Machine-learning estimates, not calculations

Compound	Theory	Remark	Work of separation [J/m²]
Y$_{2}$C$_{3}$(100) (I$\bar{4}$3d) deposited on SrCN$_{2}$(01$\bar{1}$2) (R$\bar{3}$m)	ML-estimated r2SCAN+rVV10	this method failed a lab check: work of separation	0.95
Mn$_{3}$Ga(001) (I4/mmm) deposited on GaP(100) (F$\bar{4}$3m)	ML-estimated r2SCAN+rVV10	this method failed a lab check: work of separation	2.67
Cu$_{3}$Sn(021) (Pmmn) deposited on Ti$_{5}$Se$_{4}$(110) (I4/m)	ML-estimated r2SCAN+rVV10	-	1.14
Pn-3m Cu2O(110) on Ibam SiSe2(010)	ML-estimated r2SCAN+rVV10	-	0.74